Machine-learning estimates, not calculations

Within ML-estimated HSE06, the nearest-neighbour configuration of the Ni interstitial and Zr substituting for Hf in polar orthorhombic HfO2 (space group Pca21) is found to have a binding energy associated with Zr_Hf(0) + Ni_i(+2) → Zr_Hf–Ni_i(+2) of 0.02 eV.
Te occupying one C site next to Ge on the Si sublattice in 4H-SiC (space group P63mc) was studied in estimated HSE06, where its binding energy of the +2 complex equals -0.08 eV.